Learned estimates of DFT results for real and hypothetical materials (not first-principles results):

crystal & space group & system & method & remark & result \\
\hline
Ti7Pt2C6 & Fmmm & (111) surface & ML-r2SCAN & - & specific surface energy 1.86 J/m² \\
As1 Ni1 O7 P1 Ra1 & P-1 & - & ML-r2SCAN+U & - & predicted band gap 4.08 eV \\
AlAsSb (Sb fraction 0.5625)/InGaAs (In fraction 0.125) grown on InP(001) & - & - & ML-HSE06 with spin–orbit coupling & this method failed a lab check & ΔE_v (AlAs0.4375Sb0.5625 relative to In0.125Ga0.875As) -0.11 eV \\
Hf3 O8 Ti1 & P1 & oxygen diffusion via vacancies, ion charge: -2, path: the easiest & ML-r2SCAN on a learned potential's paths & - & migration barrier 0.65 eV \\
a-WYOx (W:Y = 66:34) & - & - & ML-r2SCAN & a learned potential made the glass & static dielectric constant ε_0 11.8 \\
Ag3 La4 Ni1 & P4/mmm & - & ML-r2SCAN & - & Drude plasma energy ħΩ_p 4.42 eV \\
beryllium silicon nitride & I-42d & nitrogen vacancy & ML-r2SCAN with HSE06 band edges & further charges may be stable & trap level E_t − E_v (0/+) 4.18 eV \\
(111) Cr1 Cs1 Se4 Sn1 surface & Pm & from the bulk band edges & ML-r2SCAN & - & valence band maximum below the vacuum level 4.99 eV \\
Co2 Y1 & I41/amd & cobalt diffusion via vacancies, path: the easiest & ML-r2SCAN on a learned potential's paths & - & migration barrier 0.96 eV \\
BaCeCl6 & P-31c & - & ML-HSE06 & - & predicted band gap 3.21 eV \\
P4/nmm BaHfN2(001) on Pa-3 MgSe2(100) & - & - & ML-r2SCAN+rVV10 with HSE06 band edges & - & ΔE_v (BaHfN2 relative to MgSe2) 1.51 eV \\
Al2CdHgI8 & P-1 & - & ML-r2SCAN+rVV10 & - & effective hole mass 2.40 m0 \\
a-ZrLaOx (Zr:La = 52:48) & - & - & ML-r2SCAN+rVV10 & a learned potential made the glass & formation energy -3.73 eV per atom \\
amorphous La60Ga21Fe19 oxide & - & - & ML-r2SCAN+rVV10 & a learned potential made the glass & density ρ 5.91 g/cm3 \\
amorphous Zr43Ga41B9Zn7 oxide & - & - & ML-r2SCAN+rVV10 & a learned potential made the glass & Young's modulus of elasticity 116 GPa \\
(112) Co1 Cu3 surface & P4/mmm & - & ML-r2SCAN & - & specific surface energy 1.80 J/m² \\